{"compound": "monoclinic Sr2GeSbP", "space_group": "#9", "method": "ML-r²SCAN", "effective mass of holes [mₑ]": 0.7}
{"compound": "Sr2ZnH4", "space_group": "Pnma", "method": "ML-r²SCAN", "effective mass of holes [mₑ]": 1.3}